Rough figures, taken from calculations and perturbed at random

At the approximate HSE level, a hydrogen–vacancy defect pair (H_i–Vac_Ga) in Ga1 Sb1 shows a transition level above valence band (-1/-2) of 0.55 eV. According to approximate HSE, antimony hopping between interstitial positions in zinc-blende BN (q=-1) has a migration barrier (in all three dimensions) of 5 eV.